Machine-learning estimates, not calculations

We ran estimated r²SCAN+rVV10 on the hexagonal Cd(0001)/tetragonal NbP(103) interface and found that its separation work is 1.15 J m⁻².